Properties predicted by machine learning for known or invented materials:

| Crystal | Symmetry | Method | Percentage of solar radiation absorbed by an opaque slab [%] |
|---|---|---|---|
| Ca2Au4SnGe3 | P-4m2 | ML-DFT (r2SCAN) | 38 |
| Bi2SnZn | Pmmn, No. 59 | ML-DFT (r2SCAN) | 27 |
| GaNiRuZn | I-4m2, No. 119 | ML-DFT (r2SCAN) | 42 |
| Au3Ba6Bi2La4Mg3 | P63/mmc, No. 194 | ML-DFT (r2SCAN) | 48 |